Estimates for ideal, clean interfaces

With estimated r²SCAN+rVV10, we obtain for MgCu2-type ScNi$_2$(111) deposited on tetragonal lithium hydroxide (001) (remark: this method failed a lab check: work of separation) a W$_{sep}$ of 1.32 J/m^2.
Calculations on orthorhombic calcium zirconate (010) deposited on cubic VFeSb(100) with estimated r²SCAN+rVV10 yield a W$_{sep}$ of 1.73 J/m^2.
With estimated r²SCAN+rVV10, we obtain for cubic SrTl(110) deposited on hexagonal yttrium diboride (11$\bar{2}$0) a W$_{sep}$ of 2.1 J/m^2.
Calculations on hexagonal niobium gallium carbide (10$\bar{1}$0) deposited on Co2Si-type dinickel germanide (101) with estimated r²SCAN+rVV10 yield a W$_{sep}$ of 2.55 J/m^2.
Calculations on I-42d CdGeAs2(101) on Pnnm RuSb2(010) with estimated r²SCAN+rVV10 yield a W$_{sep}$ of 1.04 J/m^2.
With estimated r²SCAN+rVV10, we obtain for β-Co(110) deposited on oP$_{10}$-CrB$_4$(100) a W$_{sep}$ of 4.89 J/m^2.
Calculations on hexagonal tantalum disilicide (0001) deposited on hexagonal hafnium diboride (0001) with estimated r²SCAN+rVV10 yield a W$_{sep}$ of 5.23 J/m^2.
With estimated r²SCAN+rVV10, we obtain for hexagonal nickel antimonide (10$\bar{1}$0) deposited on trigonal hafnium disulfide (0001) (remark: this method failed a lab check: work of separation) a W$_{sep}$ of 0.29 J/m^2.